Surrogate-model predictions for possibly hypothetical materials

Sr2Ga4Cu3Si3Ir3 (P-4m2)
functional: ML-r2SCAN
bare plasma frequency ω_pl: 4.38 eV